Formula & Space group & Functional & Stiffness coefficient c$_{33}$ [GPa] \\
\hline
orthorhombic CaLaSi$_{2}$ & Amm2 & ML-r²SCAN & 123 \\
monoclinic nickel(II) molybdate & P2$_{1}$/c & ML-r2SCAN+U & 136 \\
tetragonal PaCuC$_{2}$ & P4/nmm & ML-r²SCAN & 341 \\
Ca3TiO5 & P63/mmc & ML-r²SCAN & 215 \\
Ni2RhCu6 & P-31m & ML-r2SCAN+rVV10 & 297 \\
tetragonal Li$_{4}$PdNi$_{3}$ & P4/mmm & ML-r²SCAN & 103 \\
In3Mg2Pd2Si4 & Immm & ML-r²SCAN & 130 \\
orthorhombic Pd$_{2}$SiB$_{2}$ & Cmmm & ML-r²SCAN & 297 \\
Li2CdGeSe4 & Pmn21 & ML-r²SCAN & 60 \\
HfMg6Zr2Rh9Au3 & P1 & ML-r²SCAN & 222 \\
hexagonal Zr$_{2}$ScAs$_{2}$ & P6$_{3}$/mmc & ML-r²SCAN & 193 \\
triclinic AgC$_{2}$NH$_{2}$Cl & P$\bar{1}$ & ML-r2SCAN+rVV10 & 37 \\
rhombohedral CaYAg$_{4}$In$_{2}$ & R$\bar{3}$m & ML-r²SCAN & 97 \\
tetragonal PdSiSe$_{3}$ & P4/m & ML-r²SCAN & 68 \\
triclinic KRbIClO$_{8}$ & P1 & ML-r²SCAN & 35 \\
monoclinic BaCaGaNi$_{2}$ & C2/c & ML-r²SCAN & 68 \\